Machine-learning estimates, not calculations

{"formula": "alpha-quartz SiO₂", "case": "pair made of a substitutional C impurity at the O site and a substitutional Ba impurity at the Si site (C_O–Ba_Si)", "xc": "estimated DFT-HSE06", "remark": "shallow levels aren't counted", "(2−/4−) level relative to the valence band maximum [eV]": 6.76}
{"formula": "monoclinic HfO₂", "case": "pair made of the Na interstitial and a substitutional W impurity at the Hf site (Naᵢ–W_Hf)", "xc": "estimated DFT-HSE06", "remark": "shallow levels aren't counted", "(2−/3−) level relative to the valence band maximum [eV]": 5.55}